Compound & Functional & Remark & Static k value \\
\hline
a-Ge$_{55}$As$_{23}$Te$_{22}$ & ML-r²SCAN & a learned potential made the glass & 25.5 \\
amorphous Y74Hf13Al9N4 oxide & ML-r²SCAN & a learned potential made the glass & 18.2 \\
amorphous Si66C14H15N5 at 2.048 g/cm³ & ML-r²SCAN & a learned potential made the glass & 13.0 \\
amorphous Hf53Al43Si4 oxide & ML-r²SCAN & a learned potential made the glass & 14.1 \\
a-HfO$_{2}$-SnO$_{2}$-TiO$_{2}$-Sc$_{2}$O$_{3}$ (molar ratio 44.8:30.2:20.8:4.2) & ML-r²SCAN & a learned potential made the glass & 18.7 \\
a-SnO$_{2}$-Ta$_{2}$O$_{5}$-SiO$_{2}$ (molar ratio 60.3:28.2:11.5) & ML-r²SCAN & a learned potential made the glass & 14.6 \\
a-Se$_{82}$P$_{16}$As$_{2}$ & ML-r²SCAN & a learned potential made the glass & 9.7 \\
a-ZnO-In$_{2}$O$_{3}$-Al$_{2}$O$_{3}$ (molar ratio 71:16.8:12.3) & ML-r²SCAN & a learned potential made the glass & 12.7 \\
amorphous Bi81Fe19 oxide & ML-r²SCAN & a learned potential made the glass & 24.3 \\
a-Ta$_{2}$O$_{5}$-TeO$_{2}$-SiO$_{2}$ (molar ratio 44.9:27.5:27.5) & ML-r²SCAN & a learned potential made the glass & 14.7 \\
a-SiO$_{2}$-SnO$_{2}$-Al$_{2}$O$_{3}$ (molar ratio 83.1:14.4:2.6) & ML-r²SCAN & a learned potential made the glass & 4.78 \\
a-W$_{39}$Te$_{31}$B$_{24}$Sb$_{6}$ & ML-r²SCAN & a learned potential made the glass & 19.4 \\
Ag$_{61}$Sb$_{24}$Cr$_{12}$As$_{3}$ metallic glass & ML-r²SCAN & a learned potential made the glass & 22.2 \\
a-Se$_{76}$Te$_{12}$Ga$_{12}$ & ML-r²SCAN & a learned potential made the glass & 13.8 \\
a-ZnO-B$_{2}$O$_{3}$ (molar ratio 93.6:6.4) & ML-r²SCAN & a learned potential made the glass & 11.3 \\
amorphous La54Ta34Nb12 oxide & ML-r²SCAN & a learned potential made the glass & 21.9 \\
Hf–Si–Al–O–N glass (20.5 at.% Hf, 12.8 at.% Si, 3.3 at.% Al, 46.9 at.% O and 16.5 at.% N) & ML-r²SCAN & a learned potential made the glass & 14.0 \\
amorphous K58Y27Ga11Sn4 oxide & ML-r²SCAN & a learned potential made the glass & 11.8 \\
a-SiO$_{2}$-MgO-Al$_{2}$O$_{3}$ (molar ratio 66.7:29.2:4.2) & ML-r²SCAN & a learned potential made the glass & 5.73 \\
a-ZrO$_{2}$-HfO$_{2}$-Lu$_{2}$O$_{3}$ (molar ratio 51.6:40.9:7.5) & ML-r²SCAN & a learned potential made the glass & 20.8 \\
amorphous Al40Si32Pd28 oxynitride with 33% N & ML-r²SCAN & a learned potential made the glass & 10.3 \\
amorphous B72Nb28 oxide & ML-r²SCAN & a learned potential made the glass & 7.7 \\
a-Al$_{2}$O$_{3}$-La$_{2}$O$_{3}$-BaO (molar ratio 57.4:27.8:14.8) & ML-r²SCAN & a learned potential made the glass & 13.8 \\
amorphous Sc49Na20Se31 & ML-r²SCAN & a learned potential made the glass & 14.4 \\
amorphous Ge16Si12Se72 & ML-r²SCAN & a learned potential made the glass & 6.86 \\
a-HfO$_{2}$-Al$_{2}$O$_{3}$-Nb$_{2}$O$_{5}$ (molar ratio 77.3:15.3:7.4) & ML-r²SCAN & a learned potential made the glass & 17.4 \\
a-Si$_{46}$Te$_{32}$Se$_{22}$ & ML-r²SCAN & a learned potential made the glass & 9.4 \\
amorphous Si11Ge4Te46S39 & ML-r²SCAN & a learned potential made the glass & 16.7 \\
a-Cr$_{59}$H$_{25}$Ca$_{16}$ (mass density 2.895 g cm⁻³) & ML-r²SCAN & a learned potential made the glass & 14.8 \\
a-N$_{32}$Si$_{68}$ (mass density 2.651 g cm⁻³) & ML-r²SCAN & a learned potential made the glass & 14.3 \\
a-Si$_{0.65}$Al$_{0.29}$Sr$_{0.06}$O$_{0.99}$N$_{0.53}$ & ML-r²SCAN & a learned potential made the glass & 7.32 \\
a-Si$_{0.61}$Al$_{0.34}$B$_{0.05}$O$_{0.81}$N$_{0.66}$ & ML-r²SCAN & a learned potential made the glass & 7.30 \\